Neural-network predictions for real and hypothetical materials:

With ML-HSE06, we obtain for TlLiThSe3 in Cmcm a high-frequency polarizability α<sub>∞</sub> of 25 Å³ per formula unit.
With ML-r2SCAN and r2SCAN+rVV10, we obtain for orthorhombic MgBrCl in Pnma a high-frequency polarizability α<sub>∞</sub> of 7 Å³ per formula unit.
With ML-HSE06, we obtain for monoclinic HoYO<sub>2</sub>(O<sub>2</sub>) in Cm a high-frequency polarizability α<sub>∞</sub> of 9 Å³ per formula unit.
With ML-HSE06, we obtain for monoclinic ZnV<sub>2</sub>O<sub>6</sub> in C2/m a high-frequency polarizability α<sub>∞</sub> of 13 Å³ per formula unit.
With ML-HSE06, we obtain for trigonal Pb<sub>3</sub>Fe<sub>3</sub>(TeO<sub>6</sub>)(PO<sub>4</sub>)<sub>2</sub> in P321 a high-frequency polarizability α<sub>∞</sub> of 39 Å³ per formula unit.
With ML-HSE06, we obtain for monoclinic CaSeO<sub>4</sub> in P2<sub>1</sub>/c a high-frequency polarizability α<sub>∞</sub> of 7 Å³ per formula unit.
Calculations on monoclinic YEr<sub>3</sub>S<sub>6</sub> in P2<sub>1</sub>/m with ML-HSE06 yield a high-frequency polarizability α<sub>∞</sub> of 33 Å³ per formula unit.
Calculations on rhombohedral YIn<sub>3</sub>O<sub>6</sub> in R-3 with ML-HSE06 yield a high-frequency polarizability α<sub>∞</sub> of 16 Å³ per formula unit.
With ML-r²SCAN, we obtain for tetragonal Ba<sub>5</sub>Er<sub>8</sub>Zn<sub>4</sub>O<sub>21</sub> in I4/m a high-frequency polarizability α<sub>∞</sub> of 60 Å³ per formula unit.
Calculations on rhombohedral SnGeS<sub>2</sub> in R3m with ML-r2SCAN and r2SCAN+rVV10 yield a high-frequency polarizability α<sub>∞</sub> of 17 Å³ per formula unit.
With ML-r2SCAN+U and HSE06, we obtain for cubic MgZnCo<sub>10</sub>S<sub>16</sub> in F-43m a high-frequency polarizability α<sub>∞</sub> of 64 Å³ per formula unit.
With ML-r2SCAN and r2SCAN+rVV10, we obtain for monoclinic Cs<sub>3</sub>Al<sub>2</sub>InAsP<sub>3</sub> in P2<sub>1</sub> a high-frequency polarizability α<sub>∞</sub> of 43 Å³ per formula unit.
With ML-r²SCAN, we obtain for orthorhombic Cu<sub>2</sub>SiO<sub>4</sub> in Pbca a high-frequency polarizability α<sub>∞</sub> of 9 Å³ per formula unit.
Calculations on monoclinic K<sub>3</sub>Be<sub>2</sub>Sb<sub>12</sub>I<sub>3</sub>O<sub>20</sub> in P2<sub>1</sub> with ML-r2SCAN and r2SCAN+rVV10 yield a high-frequency polarizability α<sub>∞</sub> of 77 Å³ per formula unit.
With ML-r²SCAN, we obtain for BiAgS2 in R-3m a high-frequency polarizability α<sub>∞</sub> of 18 Å³ per formula unit.
With ML-r²SCAN, we obtain for GdAlSb2Mo4O18 in C2/c a high-frequency polarizability α<sub>∞</sub> of 40 Å³ per formula unit.